Estimates for ideal, clean interfaces

Pm-3m Pd3Sn(100) on Cmc21 SrBi2Ta2O9(100) by ML-estimated r²SCAN+rVV10 (remark: this method failed a lab check: work of separation) -> work of separation 1.31 J/m²